Compound, Space group, System, Functional, Remark, Result
CsNaMo3O10, Pnma, -, ML-r²SCAN, -, electron effective mass 3 m₀
VSn2O3, Fm-3m, -, ML-r2SCAN+rVV10, -, heat of formation -1.6 eV/atom
Mg4Zn3Ga4, P2/m, -, ML-r²SCAN, -, predicted band gap 0.0 eV
Pd-Pt-In compound Pd₃Pt₄In, "I4/mmm, no. 139", -, "ML-r2SCAN, quasi-harmonic to first order", -, αV/3 at 300 K (r2SCAN) 11 ppm/K
Al₄Fe₅Ir₃Pd₃Rh, "C2, no. 5", -, ML-r²SCAN, -, heat of formation -0.5 eV/atom
H₃Ga₂Sn₂, "Immm, no. 71", -, ML-r²SCAN, -, bulk modulus B 36 GPa
"Nb–La–Ta–O glass (16.6 at.% Nb, 7.4 at.% La, 6.7 at.% Ta and 69.3 at.% O)", -, -, ML-r²SCAN, a learned potential made the glass, εs 22
lanthanum silicide (La₄Si), "Imma, no. 74", -, ML-r²SCAN, -, plasma frequency 2.2 eV
amorphous Si50Fe36Ge14 oxide, -, -, ML-r2SCAN with HSE06's shift, a learned potential made the glass; this method failed a lab check, predicted optical gap E_opt from Tauc extrapolation 4.7 eV
Rh in Cu at 700 K, -, -, ML-r²SCAN, -, GB segregation free energy -0.1 eV
GeSn, F-43m, "Ge and Sn on each other's sites, charge: 0", ML-r²SCAN, -, energy cost of swapping two nearby atoms 0.0 eV
Sb(0001) on an O-terminated delafossite-structured PtCoO₂(011̄1) substrate, -, -, ML-r2SCAN+rVV10, this method failed a lab check, reversible work per unit area to separate the interface into two free surfaces 1.1 J m⁻²
sodium neptunium plutonium selenide (Na₃Np₂PuSe₆), "C2/m, no. 12", -, ML-r2SCAN+rVV10, -, heat of formation -1.8 eV/atom
solid solution of bismuth in platinum at a temperature of 500 K, -, -, ML-r²SCAN, -, GB segregation free energy -0.7 eV
rubidium zinc indium fluoride (RbZnInF₆), "P321, no. 150", -, ML-r²SCAN, -, shear modulus G 14 GPa
Na(110) on TiB(101) (FeB structure), -, -, ML-r2SCAN+rVV10, this method failed a lab check, reversible work per unit area to separate the interface into two free surfaces 1.3 J m⁻²
magnesium bismuth antimonide (MgBiSb), "C2, no. 5", -, ML-r2SCAN+rVV10, -, bulk modulus B 31 GPa
vanadium chromium boride (V₉Cr₃B₈), "P2/m, no. 10", -, ML-r²SCAN, -, heat of formation -0.7 eV/atom
"MgSeTe (Te fraction 0.1875)–InP heterointerface, coherently strained to (001)-oriented GaSb", -, -, ML-HSE06 + SOC, this method failed a lab check, Ev(MgSe₀.₈₁₂₅Te₀.₁₈₇₅) - Ev(InP) -1.0 eV
mercury(II) metavanadate (HgV₂O₆), "Pbcn, no. 60", -, ML-r²SCAN, -, bulk modulus B 122 GPa
C₁₆H₈F₆O₂, "P2₁/c, no. 14", (0 0 1) face, ML-r²SCAN, -, surface energy γ 0.1 J m⁻²
La₄OC, "P3, no. 143", -, ML-r²SCAN, -, heat of formation -1.1 eV/atom
Bi2GdO5, P21, -, ML-r2SCAN+rVV10, -, heat of formation -2.0 eV/atom
nickel osmium oxide (Ni₂₃OsO₂₄), "P3̄m1, no. 164", -, ML-r2SCAN+U, -, electron effective mass 2.2 m₀
Sr2LiTaMn4O19, Fddd, -, ML-r2SCAN and HSE06, -, ε∞ 4.1
iridium (Ir), "Fm3̄m, no. 225", Al in dilute solid solution, ML-r²SCAN, -, dissolution energy from the elemental solute -1.7 eV
Ni(111) on LiGaO2(010) (β-NaFeO2 structure), -, -, ML-r2SCAN+rVV10 with HSE06 band edges, -, n-type barrier height 1.7 eV
Be₂Si₆Hg₄Sb₃P₉, "P2₁/m, no. 11", -, ML-HSE06 with spin-orbit coupling, -, predicted band gap 0.8 eV
NiV2In9, P6/mmm, -, ML-PBEsol + SOC, -, room-temperature resistivity 58 μΩ cm
NaBaTiTaO₆, "P2₁, no. 4", -, ML-r²SCAN, -, heat of formation -3.2 eV/atom
beryllium palladium selenide (BePdSe₂), "P4̄m2, no. 115", "(0 0 1) face, from the bulk band edges", ML-r2SCAN+rVV10, -, ionization energy 5.5 eV
In0.1875Al0.0625Ga0.75As/In0.625Al0.375P on In0.25Al0.75As(001), -, -, ML-HSE06 + SOC, this method failed a lab check, Ev(In₀.₁₈₇₅Al₀.₀₆₂₅Ga₀.₇₅As) - Ev(In₀.₆₂₅Al₀.₃₇₅P) 0.6 eV